Task: estimate the ML-r2SCAN+U shifted to the HSE06 gap result for Na3In3Ti2F12 (P-1, triclinic).
Answer: ideal solar conversion efficiency of a 0.5 micron thick PV cell without phonon-assisted absorption 6.9 %

Task: estimate the ML-HSE06 hybrid DFT result for SrSnCl6 (R-3, rhombohedral).
Answer: predicted electronic band gap Eg with SOC included 4.40 eV

Task: estimate the ML-r2SCAN meta-GGA result for Mg3Zr2TaN6 (C2/m, monoclinic).
Answer: electronic DOS at the Fermi energy 0.159 per eV per atom

Q: What does ML-r2SCAN meta-GGA give for Sn5As2Te (I4/mcm)?
A: The elastic stiffness constant C66 is 27.1 GPa.

Q: What does ML-r2SCAN shifted to the HSE06 gap give for KSc5S8 (C2/m, monoclinic)?
A: The long-wavelength birefringence is 0.107.

Q: What does ML-r2SCAN meta-GGA give for Ga4CoNi2BRu (P4_2/nnm, tetragonal)?
A: The elastic stiffness constant C13 is 140 GPa.

Task: estimate the ML-r2SCAN+rVV10 result for Ag6NbVSe8 (P-4m2, tetragonal).
Answer: predicted hydrostatic deformation potential of the gap (dE_g/dlnV) -0.54 eV

Task: estimate the ML-r2SCAN meta-GGA result for Li4SrN2 (I4_1/amd, tetragonal).
Answer: clamped-ion polarisability 13.1 Å³ per formula unit

Q: What does ML-r2SCAN+rVV10 give for Pd(PF6)2 (P-1, triclinic) (T = 300 K)?
A: The median heat-carrier speed is 1.93 km/s.

Q: What does ML-r2SCAN meta-GGA give for Co5SnRh (Pbam, orthorhombic)?
A: The interband imaginary permittivity ε″ at 1.5 eV is 29.5.

Q: What does ML-r2SCAN+rVV10 give for AgHg2YTe4 (P2/m, monoclinic) (T = 300 K)?
A: The percentage contribution of four-phonon processes to the scattering of heat-carrying phonons is 24.0.

Q: What does ML-r2SCAN meta-GGA give for Mg4NiGe (Cmce, orthorhombic)?
A: The lowest plasmon frequency is 13.4 eV.

Q: What does ML-r2SCAN+U+rVV10 give for Mg3MnBr8 (C2, monoclinic)?
A: The effective hole mass along the crystallographic c axis is 3.1 m0.

Q: What does ML-r2SCAN meta-GGA give for CaY3H8 (Pm-3m)?
A: The total DOS at the Fermi energy is 0.167 per eV per atom.

Q: What does ML-r2SCAN meta-GGA give for Zr3TlPd2Si3 (P-62m, hexagonal)?
A: The spectral reflectance R(λ) at 550 nm is 50.6 %.

Q: What does ML-r2SCAN+rVV10 give for Mn3P2S8 (P-3m1, trigonal)?
A: The predicted derivative of the smallest direct gap with respect to ln V is 1.95 eV.

Q: What does ML-r2SCAN+rVV10 with HSE06 band edges give for the tetragonal PrOCl(001)/cubic InP(110) heterojunction (remark: 4f levels left out)?
A: The ΔEc (PrOCl relative to InP) is 2.09 eV.

Task: estimate the ML-r2SCAN with HSE06 band edges result for Sb_As in ordered AlAs0.25P0.75 (P-43m, cubic) (under the most favorable growth conditions for the defect) (remark: further charges may be stable).
Answer: E_f(q = -1, EF = E_VBM) 3.28 eV

Task: estimate the ML-r2SCAN meta-GGA result for ScRh4CuGa2 (P4/mmm, tetragonal).
Answer: elastic stiffness constant C44 98.2 GPa

Task: estimate the ML-r2SCAN+rVV10 with HSE06 band edges result for the hexagonal ZnO(0001)A/hexagonal InN(0001)A heterojunction.
Answer: ΔEc (ZnO relative to InN) 1.00 eV

Task: estimate the ML-r2SCAN shifted to the HSE06 gap result for Zn2AsPSe7 (Cc, monoclinic).
Answer: direct-transition absorption coefficient α(589 nm) 1.0 per μm

Task: estimate the ML-r2SCAN meta-GGA result for La2IrZn3Ag4 (P-4m2, tetragonal).
Answer: interband imaginary permittivity ε″ at 0.75 eV 60

Q: What does ML-r2SCAN+rVV10 give for P4/mmm CoPt(101) on P63/mmc MoTe2(0001)?
A: The interface dipole is 0.76 eV.

Task: estimate the ML-r2SCAN meta-GGA result for Ba5Al2Mn2N8 (Pbcn) (at 300 K).
Answer: phonon frequency below which 90% of the heat is carried 183 cm^-1